These calculated values have been blurred a little, so none is exact.

We report the approximate r2SCAN+rVV10 with HSE06 band edges valence band offset ΔEv (positive if lower in MoSi2N4) for MoSi2N4/ZrSeS bilayer (remark: this method failed a lab check: barrier for holes) as about -0.3 eV.
System: SbI3/MoSi2N4 bilayer (remark: this method failed a lab check: barrier for holes); functional: approximate r2SCAN+rVV10 with HSE06 band edges; valence band offset ΔEv (positive if lower in SbI3): about 0.2 eV.
The valence band offset ΔEv (positive if lower in ZrS2) that approximate r2SCAN+rVV10 with HSE06 band edges assigns to ZrS2/MoxW1−xTe2 (x = 0.75) bilayer (remark: unreliable, as it has next to no gap; this method failed a lab check: barrier for holes) is about 1.67 eV.
Method: approximate r2SCAN+rVV10 with HSE06 band edges; property: valence band offset ΔEv (positive if lower in BN); structure: BN/MoxW1−xS2 (x = 0.5) bilayer (remark: this method failed a lab check: barrier for holes); value: about 0.9 eV.
The approximate r2SCAN+rVV10 with HSE06 band edges number for the valence band offset ΔEv (positive if lower in In2Se3-tet) of In2Se3-tet on MgPSe3 (remark: this method failed a lab check: barrier for holes) is about -1.46 eV.
Property: valence band offset ΔEv (positive if lower in GeH); system: GeH/PtTeSe bilayer (remark: this method failed a lab check: barrier for holes); approximate r2SCAN+rVV10 with HSE06 band edges value: -0.18 eV.
Approximate r2SCAN+rVV10 with HSE06 band edges predicts the valence band offset ΔEv (positive if lower in BiOCl) for BiOCl/ScOBr bilayer (remark: this method failed a lab check: barrier for holes) to be about 0.4 eV.
Next is GaSe/Sb2Te3 bilayer (remark: this method failed a lab check: barrier for holes), where approximate r2SCAN+rVV10 with HSE06 band edges puts the valence band offset ΔEv (positive if lower in GaSe) at about 1.63 eV.
[approximate r2SCAN+rVV10 with HSE06 band edges] The valence band offset ΔEv (positive if lower in ZrSSe) for ZrSSe on Mo0.25W0.75Se2 (remark: this method failed a lab check: barrier for holes) is 1.47 eV.
Evaluating the valence band offset ΔEv (positive if lower in PtSeTe) for PtSeTe on In2Se3-oct (remark: unreliable, as it has next to no gap; this method failed a lab check: barrier for holes) with approximate r2SCAN+rVV10 with HSE06 band edges gives -1.30 eV.
For HfSSe/PdSe2 bilayer (remark: this method failed a lab check: barrier for holes), we find the approximate r2SCAN+rVV10 with HSE06 band edges valence band offset ΔEv (positive if lower in HfSSe) to be 0.1 eV.
The entry for PtTeSe/SnSe2 bilayer (remark: this method failed a lab check: barrier for holes) records the approximate r2SCAN+rVV10 with HSE06 band edges valence band offset ΔEv (positive if lower in PtTeSe) as -0.72 eV.
Method: approximate r2SCAN+rVV10 with HSE06 band edges; property: valence band offset ΔEv (positive if lower in MoSe2); structure: MoSe2/TeO2 bilayer (remark: this method failed a lab check: barrier for holes); value: -0.42 eV.
